Neural-network predictions for known or invented materials (not simulated directly)

Sr3CrF8 (Pmmm)
functional: ML-DFT-HSE06
electronic part of the relative permittivity (εel): 2.16